Estimates for ideal, clean interfaces

At the ML-predicted r2SCAN+rVV10 level, trirutile MgSb2O6(001)/orthorhombic GeSe(100) shows an interfacial work of separation of 1.4 J m⁻².